Estimates, from a fitted model

compound | ML-estimated bulk modulus [GPa]
Rh$_7$Ga$_{16}$Hf$_6$ is 152
AlCa$_2$KH$_8$ is 36.5
Cu2MnSbO6 is 140
In$_4$MnCaSi$_3$O$_{15}$ is 166
InHoSe$_3$ is 40.4
Ta$_{0.51}$W$_{0.49}$B is 339
Ta$_3$Rb$_4$S$_{14}$ is 16.2
RbEuCo$_4$As$_4$ is 46.9
Co$_3$Hf$_2$K$_2$SiF$_{20}$ is 47.7
Ge13P4Sr3 is 53
Ca$_{0.75}$Lu$_{0.25}$Pd$_2$ is 114
LiOs2 is 216
SbGe is 40.8
Nd$_3$PPbO$_8$ is 107
Mg2Al10S17 is 80
NdH₂Br is 39.7
Zn$_{0.86}$Fe$_{0.14}$Se is 60
Zr3TiSn2C2 is 145
Mg$_{0.5}$Fe$_{0.5}$O is 153
CaFeCoAs₂ is 60
Mg$_{0.12}$Fe$_{0.88}$O is 159
Fe$_8$Pt$_3$Ho is 159
TaCoSn$_{0.5}$Si$_{0.5}$ is 179
Tb$_6$Ba$_6$GeTe$_{12}$S$_5$ is 39.2
MoC2 is 351
Nb$_2$MgCu$_3$O$_9$ is 106
Bi2Mo14Se (P42/mnm) is 200
LuSi6 (Pm-3m) is 92
SnCr$_2$Br$_8$ is 16.2
Pt$_{10}$Ir$_{12}$Cr$_9$Al$_9$ is 251
CdGa1.7In0.3Se4 is 40.9
La$_2$Rb$_9$I$_{12}$Cl$_3$ is 12.0